Co11Ni2Pd3 (space group Pm-3m) was studied in ML-r2SCAN, where its shear modulus equals 77 GPa.